Surrogate-model predictions for materials that may not exist (not simulated directly)

1. CuSbSi in R3m: ML-r²SCAN+rVV10 shear modulus 25.0 GPa